Surrogate-model predictions

formula  system  theory  result
wurtzite GaN  first-neighbour pair formed by an extra K atom between lattice sites and a single F interstitial  ML-estimated HSE06  binding energy evaluated at the conduction band's bottom 0.87 eV
Cu2O  mobile interstitial Pt, q = 0, cuprite  ML-r2SCAN  migration barrier 0.77 eV